Approximate values from a learned model for possibly hypothetical materials.

Calculations on ScGa4Au in F-43m with ML-DFT-r2SCAN yield a mean ε2 over 800–2500 nm (interband only, no Drude term) of 64.
With ML-DFT-r2SCAN, we obtain for Sr4Al4PdPt4 in Amm2 a mean ε2 over 800–2500 nm (interband only, no Drude term) of 33.
Calculations on Hf6V3Zn4Mo5W6 in P4/mmm, tetragonal with ML-DFT-r2SCAN yield a mean ε2 over 800–2500 nm (interband only, no Drude term) of 47.
With ML-DFT-r2SCAN, we obtain for La2Mg5In5Sn2 in P4/mmm, tetragonal a mean ε2 over 800–2500 nm (interband only, no Drude term) of 52.
Calculations on NbAg3 in I4/mmm, tetragonal with ML-DFT-r2SCAN yield a mean ε2 over 800–2500 nm (interband only, no Drude term) of 38.
Calculations on Sr2Mg7Al8Zn7Co7Ni7 in F-43m, cubic with ML-DFT-r2SCAN yield a mean ε2 over 800–2500 nm (interband only, no Drude term) of 46.
With ML-DFT-r2SCAN, we obtain for NaCu2Ge in Fm-3m, cubic a mean ε2 over 800–2500 nm (interband only, no Drude term) of 8.
Calculations on Cu2CoAl3 in R-3m, rhombohedral with ML-DFT-r2SCAN yield a mean ε2 over 800–2500 nm (interband only, no Drude term) of 24.
With ML-DFT-r2SCAN, we obtain for TaRhPtZn in I-4m2, tetragonal a mean ε2 over 800–2500 nm (interband only, no Drude term) of 33.
Calculations on Ca2Zn17 in R-3m, rhombohedral with ML-DFT-r2SCAN yield a mean ε2 over 800–2500 nm (interband only, no Drude term) of 59.
With ML-DFT-r2SCAN, we obtain for Cu3Si7 in Im-3m a mean ε2 over 800–2500 nm (interband only, no Drude term) of 58.
With ML-DFT-r2SCAN, we obtain for V3Cu4 in Fmmm, orthorhombic a mean ε2 over 800–2500 nm (interband only, no Drude term) of 40.
Calculations on Ir7Sn3B2 in Cmmm, orthorhombic with ML-DFT-r2SCAN yield a mean ε2 over 800–2500 nm (interband only, no Drude term) of 29.
Calculations on Na2Pt3Ga in R-3m, rhombohedral with ML-DFT-r2SCAN yield a mean ε2 over 800–2500 nm (interband only, no Drude term) of 37.
With ML-DFT-r2SCAN, we obtain for Ta3W2Mo3 in Pmmm, orthorhombic a mean ε2 over 800–2500 nm (interband only, no Drude term) of 32.
With ML-DFT-r2SCAN, we obtain for Cu4AuAl2 in Cmmm, orthorhombic a mean ε2 over 800–2500 nm (interband only, no Drude term) of 36.
With ML-DFT-r2SCAN, we obtain for Fe5Mg4Cu in P4/mmm a mean ε2 over 800–2500 nm (interband only, no Drude term) of 31.
With ML-DFT-r2SCAN, we obtain for V4GaAl in P4/mmm, tetragonal a mean ε2 over 800–2500 nm (interband only, no Drude term) of 28.
With ML-DFT-r2SCAN, we obtain for CaAgAuGa2 in I-4m2, tetragonal a mean ε2 over 800–2500 nm (interband only, no Drude term) of 25.
With ML-DFT-r2SCAN, we obtain for HfRhGa2 in P4/mmm, tetragonal a mean ε2 over 800–2500 nm (interband only, no Drude term) of 28.
Calculations on CaZrCu4Al2 in I-4m2, tetragonal with ML-DFT-r2SCAN yield a mean ε2 over 800–2500 nm (interband only, no Drude term) of 31.
Calculations on MnCuNi10Sb6 in P-4m2, tetragonal with ML-r2SCAN+rVV10 yield a mean ε2 over 800–2500 nm (interband only, no Drude term) of 30.
With ML-DFT-r2SCAN, we obtain for Y3GaN in Pm-3m, cubic a mean ε2 over 800–2500 nm (interband only, no Drude term) of 5.
With ML-r2SCAN+rVV10, we obtain for Pt2Se3 in R-3c, rhombohedral a mean ε2 over 800–2500 nm (interband only, no Drude term) of 31.